CaTiO3 in R3m, rhombohedral, O self-interstitial
functional: ML-HSE06
remark: further charges may be stable
ε(0/-) − Ev: 2.51 eV

PdSe2O5 in Cmcm, orthorhombic
functional: ML-r2SCAN+rVV10
average electron effective mass: 1.39 m₀

ScSbSe2 in P-1
functional: ML-HSEsol
ΔEf: -1.21 eV/atom

Ta4Nb6In5(100) surface in I4mm, tetragonal
functional: ML-r2SCAN
adsorption energy of OH calculated with the r²SCAN functional: -2.15 eV

SrCd3B8O16 in P63, hexagonal
functional: ML-r2SCAN
optical dielectric constant: 3.22

interface of CdxMg1−xSe (x = 0.0625) with In0.25Al0.1875Ga0.5625Sb (substrate: InP(001))
functional: ML-HSE06+SOC
remark: this method failed a lab check
conduction band offset (In0.25Al0.1875Ga0.5625Sb relative to Cd0.0625Mg0.9375Se): -0.06 eV

ZrS3 monolayer/Ir(111) interface
functional: ML-r2SCAN+rVV10
unrelaxed work of separation W_sep: 2.01 J/m2

K3LiMg2Si2O8 in Pca21, orthorhombic, temperature: 300
functional: ML-r2SCAN+rVV10
r2SCAN-BTE orientationally averaged lattice thermal conductivity at 300 K in the isotopically pure limit: 1.23 W/(m·K)

amorphous Sn58Zn31Ga11 oxide
functional: ML-r2SCAN
remark: a learned potential made the glass
εs: 14.3

amorphous 81.7SiO2·15.4Al2O3·3Lu2O3
functional: ML-r2SCAN+rVV10
remark: a learned potential made the glass
mass density (ρ): 2.65 g/cm3

YRh5–H-terminated diamond(110) interface
functional: ML-r2SCAN with HSE06 band edges
remark: this method failed a lab check
n-type Schottky barrier: 4.17 eV

cubic BaS(100)/rhombohedral B(11-20) junction
functional: ML-r2SCAN+rVV10
remark: this method failed a lab check
interfacial work of separation: 1.29 J/m2

Cs3Rh2O4 in Cmcm
functional: ML-HSE06
estimated electronic band gap: 1.31 eV

GeTe in R3m, rhombohedral, I-on-Te substitution, in the growth that favours it most
functional: ML-r2SCAN+rVV10 with HSE06 band edges
remark: further charges may be stable
defect formation energy at mid-gap: 1.56 eV

NaAsF6 in R-3, rhombohedral
functional: ML-DD-r2SCANH with spin-orbit coupling
estimated electronic band gap: 11.26 eV

LaSrZn2 in P63/mmc, hexagonal
functional: ML-r2SCAN
rigidity modulus: 16.2 GPa

Mg(OH)2 bilayer
functional: ML-r2SCAN+rVV10
remark: this method failed a lab check
work of adhesion: 0.553 J/m2

tetragonal MgGeAs2(110)/orthorhombic Sr3GeO(100) interface
functional: ML-r2SCAN+rVV10 with HSE06 band edges
valence band offset (MgGeAs2 relative to Sr3GeO): -0.86 eV

TlMnSbO6(110) surface in P42nm, tetragonal
functional: ML-r2SCAN+U
E_surf: 1.02 J/m2

amorphous C60Mg34H6 at 2.234 g/cm³
functional: ML-r2SCAN+rVV10
remark: a learned potential made the glass
ΔE_form: 0.20 eV/atom

Cu5Al9TiS20 in R-3m, rhombohedral, neutral S vacancy defect, S-rich
functional: ML-r2SCAN+rVV10
defect formation enthalpy ΔHf: 0.97 eV

Fd-3m Lu2Sn2O7(110) on P63mc BeO(10-10), fit 2
functional: ML-r2SCAN+rVV10 with HSE06 band edges
valence band offset (Lu2Sn2O7 relative to BeO): 0.46 eV

Pd3Pb2Te2 bilayer
functional: ML-r2SCAN+rVV10
remark: this method failed a lab check
work of adhesion: 0.572 J/m2

Pt6SnSi2 in P-6, (10-10) surface
functional: ML-RPBE
CO adsorption energy (RPBE): -1.19 eV